Estimated by a model fitted to DFT

ML-estimated r2SCAN+rVV10 gives the Immm RbO (011)/F-43m GaP (100) interface a W_sep of 0.46 J/m².